According to ML-r²SCAN, CaY$_{2}$GaIr in No. 123 has an elastic constant (C44) of 24.9 GPa. According to ML-r²SCAN + spin-orbit coupling, Bi$_{2}$PSe$_{2}$I$_{2}$O$_{7}$ in No. 14 has a conduction spin splitting coefficient α of 0.0000 eV Å. According to ML-r²SCAN shifted to the HSE06 gap, Na$_{2}$PdRh$_{2}$S$_{6}$ in No. 12 has an efficiency of an ideal solar cell 0.5 μm thick by direct absorption of 25.5 %. According to ML-r²SCAN+rVV10 and r²SCAN, Zr3Sn4S11 in Imm2 has a largest shear d of 28.3 pC/N.